## Se-Te-Ge glass (27 at.% Te and 10 at.% Ge, balance Se)
ML-HSE results
remark: a learned potential made the glass
predicted bandgap energy with band tails omitted: 1.74 eV

## Li3Ta8N12 (P4bm), (111) face
ML-r²SCAN results
WF: 3.38 eV

## tantalum barium aluminum oxide glass (Ta0.67Ba0.23Al0.1O2.055)
ML-r2SCAN+rVV10 results
remark: a learned potential made the glass
formation energy per atom: -3.16 eV/atom

## PtV2O6 (P4_2/mnm)
ML-r²SCAN results
remark: without LO-TO splitting
highest-frequency Γ mode without LO–TO splitting: 771 1/cm

## NiScON (P4/mmm)
ML-r2SCANh results
E_f: -1.81 eV/atom

## RbCdGaF6 (Imma)
ML-r²SCAN results
conduction-band effective mass: 0.54 m_e

## Rb3ZnSbSe (R3m)
ML-r²SCAN results
shear modulus G: 5.7 GPa

## Na4Se3S4 (C2/m)
ML-r2SCAN+rVV10 results
compression modulus: 25.8 GPa